{"formula": "Gd2SiNi12Ag3", "sg": "Fmmm, orthorhombic", "xc": "ML-DFT-r2SCAN", "smallest intraband plasma frequency [eV]": 2.9}
{"formula": "LaFeIrSb2", "sg": "I-4m2", "xc": "ML-DFT-r2SCAN", "smallest intraband plasma frequency [eV]": 1.9}
{"formula": "KC6", "sg": "P3, trigonal", "xc": "ML-DFT-r2SCAN", "smallest intraband plasma frequency [eV]": 1.1}
{"formula": "Ga3Rb2", "sg": "Fdd2, orthorhombic", "xc": "ML-DFT-r2SCAN", "smallest intraband plasma frequency [eV]": 0.9}
{"formula": "AgAuPtBa2", "sg": "P21/m, monoclinic", "xc": "ML-DFT-r2SCAN", "smallest intraband plasma frequency [eV]": 2.0}
{"formula": "CaAgTi4", "sg": "Cmcm", "xc": "ML-DFT-r2SCAN", "smallest intraband plasma frequency [eV]": 1.4}
{"formula": "RuFe3Ta4", "sg": "P4/mmm, tetragonal", "xc": "ML-DFT-r2SCAN", "smallest intraband plasma frequency [eV]": 3.5}
{"formula": "Rh6Ir4Zn5Y15", "sg": "Pnma, orthorhombic", "xc": "ML-DFT-r2SCAN", "smallest intraband plasma frequency [eV]": 1.5}
{"formula": "Ca4SiBi", "sg": "C2/c, monoclinic", "xc": "ML-DFT-r2SCAN", "smallest intraband plasma frequency [eV]": 1.1}
{"formula": "Nb2Ta4S15", "sg": "Pmma, orthorhombic", "xc": "ML-r2SCAN+rVV10", "smallest intraband plasma frequency [eV]": 0.3}
{"formula": "SrBaPt2Zn", "sg": "I-4m2", "xc": "ML-DFT-r2SCAN", "smallest intraband plasma frequency [eV]": 3.2}
{"formula": "NiYP", "sg": "P63/mmc, hexagonal", "xc": "ML-DFT-r2SCAN", "smallest intraband plasma frequency [eV]": 3.0}
{"formula": "AgNiBa5", "sg": "C2/c, monoclinic", "xc": "ML-DFT-r2SCAN", "smallest intraband plasma frequency [eV]": 1.2}
{"formula": "Pt5Rh2Fe", "sg": "Cmce, orthorhombic", "xc": "ML-DFT-r2SCAN", "smallest intraband plasma frequency [eV]": 3.6}
{"formula": "Ga5ZnMg2", "sg": "Pbam, orthorhombic", "xc": "ML-DFT-r2SCAN", "smallest intraband plasma frequency [eV]": 8.2}
{"formula": "MgSi2", "sg": "R-3m, rhombohedral", "xc": "ML-DFT-r2SCAN", "smallest intraband plasma frequency [eV]": 3.8}
{"formula": "Sc3GaO4", "sg": "P21/c", "xc": "ML-DFT-r2SCAN", "smallest intraband plasma frequency [eV]": 0.1}
{"formula": "Al8GaAg4", "sg": "R-3m", "xc": "ML-DFT-r2SCAN", "smallest intraband plasma frequency [eV]": 5.3}
{"formula": "BaTi2Ge3", "sg": "Cmmm", "xc": "ML-DFT-r2SCAN", "smallest intraband plasma frequency [eV]": 1.6}
{"formula": "In2Rh4VMg", "sg": "P4/mmm, tetragonal", "xc": "ML-DFT-r2SCAN", "smallest intraband plasma frequency [eV]": 2.0}
{"formula": "AuYGe2", "sg": "I4/mmm, tetragonal", "xc": "ML-DFT-r2SCAN", "smallest intraband plasma frequency [eV]": 3.9}
{"formula": "ZnIrZr", "sg": "P-62m, hexagonal", "xc": "ML-DFT-r2SCAN", "smallest intraband plasma frequency [eV]": 2.9}
{"formula": "Pd6Sc5Ca", "sg": "Cmmm, orthorhombic", "xc": "ML-DFT-r2SCAN", "smallest intraband plasma frequency [eV]": 5.3}
{"formula": "Zr4C3", "sg": "C2/m, monoclinic", "xc": "ML-DFT-r2SCAN", "smallest intraband plasma frequency [eV]": 2.8}
{"formula": "BaPdIn", "sg": "P-62m", "xc": "ML-DFT-r2SCAN", "smallest intraband plasma frequency [eV]": 2.9}
{"formula": "Ga3Ti2", "sg": "P4/m, tetragonal", "xc": "ML-DFT-r2SCAN", "smallest intraband plasma frequency [eV]": 3.1}
{"formula": "PtAu2Mg3", "sg": "P4/mmm, tetragonal", "xc": "ML-DFT-r2SCAN", "smallest intraband plasma frequency [eV]": 7.3}
{"formula": "Ta6Zn6Fe3AsIr6Se2", "sg": "P4/mmm, tetragonal", "xc": "ML-DFT-r2SCAN", "smallest intraband plasma frequency [eV]": 1.1}
{"formula": "MnWN2", "sg": "P63/mmc, hexagonal", "xc": "ML-DFT-r2SCAN", "smallest intraband plasma frequency [eV]": 1.4}
{"formula": "AgZn9Ca3", "sg": "P-3m1, trigonal", "xc": "ML-DFT-r2SCAN", "smallest intraband plasma frequency [eV]": 4.8}
{"formula": "Ga3AlCa", "sg": "I4mm, tetragonal", "xc": "ML-DFT-r2SCAN", "smallest intraband plasma frequency [eV]": 2.6}
{"formula": "Y6Al3Zn2Au", "sg": "Cmmm", "xc": "ML-DFT-r2SCAN", "smallest intraband plasma frequency [eV]": 2.5}